These calculated values have been blurred a little, so none is exact.

At the approximate DFT-r2SCAN level, the binding energy (positive if they attract) (As_Si(+1) + O_i(0) → As_Si–O_i(+1)) for the As_Si-O_i complex in 4H-CSi is about 0.03 eV.
We consider the P_Si-Sn_Ge complex in zincblende GeSi (alloy in an ordered configuration) (remark: P_Si–Sn_Ge(+1) can rearrange into a lower defect; P_Si(+1) can rearrange into a lower defect; Sn_Ge(0) can rearrange into a lower defect), for which the approximate DFT-HSE06 binding energy (positive if they attract) (between neutral defects) is about 0.18 eV.
The segregation energy per defect that approximate r2SCAN (Ansatz, on a learned potential's structure, coarse mesh) assigns to a (11-22) Ru grain boundary containing one C atom in each of interstitial voids 2 and 3 is about -0.86 eV.
For vacancy-assisted diffusion of substitutional Si on Cd sites in CdTe (neutral), the top of the highest hop in which the guest moves expected from approximate DFT-HSE06 is about 1.83 eV.
Note on the junction between GaN and In0.0625Al0.6875Ga0.25N on a (0001) GaN substrate (remark: this method failed a lab check: barrier for holes): hole barrier from the first layer into the second with approximate HSE06 with spin–orbit coupling is 0.40 eV.
The approximate PBE0 prediction for the transition level above valence band (+4/+3) of the N_O-Ti_Hf complex in tetragonal HfO4Si (I4_1/amd) (remark: N_O–Ti_Hf(+4) may not be converged; the host may rearrange around N_O–Ti_Hf(+4)) is about 1.16 eV.
